These calculated values have been blurred a little, so none is exact.

The approximate PBE0 functional places the transition level above valence band (+1/-1) for a nearest-neighbor O_{i}–H_{i} pair in α-aluminium oxide at about 3.71 eV.
We report the approximate r2SCAN transition level above valence band (-1/-3) for a nearest-neighbor Y_{Hf}–Sn_{Hf} pair in m-hafnium dioxide as 4.40 eV.
Approximate r2SCAN puts the segregation energy (from the interior of GaN) for Si substituting for Al or Ga at the AlN/GaN(0001) interface (0.71×10¹⁴ cm⁻²) at about 0.32 eV.
The approximate r2SCAN value of the solute-vacancy binding energy (positive if they attract) for diffusion of Ag-site Ru via Ag vacancies in fcc elemental silver (Fm-3m) is about 0.0 eV.
Based on approximate HSE06 + SOC, the electron barrier from the first layer into the second for the junction between In0.3125Al0.6875N and Al0.125Ga0.875N, pseudomorphic on GaN(0001) is estimated at about 0.48 eV.
What does approximate HSE06 + SOC give for the shift of the electron barrier of substitutional In on Si site 4 of plane 4, with 4 Si nearest neighbors, in sample 3 of an amorphous Ti0.50Si0.50 contact to Si? 0.66 eV.
In the approximate HSE06 description of S migration by the vacancy mechanism in GeO2 (P3121, α-quartz, on O's site, paired with a vacancy of O, charge 0) (remark: The program warned of excitonic_instability at the lowest form or on the highest hop, so an electronic state may not be the lowest; At the highest saddle the closed shell isn't the lowest electronic state), the migration barrier (along [0 0 1]) is about 4.4 eV.
For the migration barrier (within the (1 0 0) plane) of diffusion of O-site F via O vacancies in monoclinic zirconium oxide (P2_1/c, triply positive) (remark: The guest and the vacancy have formal charges of one sign, so they may repel, and be kept together only by the definition), approximate HSE06 yields about 1.4 eV.
Note on the Ba2ZnSb2(010)/Ca2PI(0001) interface: work of separation with approximate r2SCAN+rVV10 is about 0.48 J/m².
Using approximate dielectric-dependent hybrid + SOC, we find that the hole barrier from the first layer into the second for K0.5Na0.5TaO3/Sr0.5Pb0.5Hf0.5Ti0.5O3 on SrTiO3(001) is -1.38 eV.
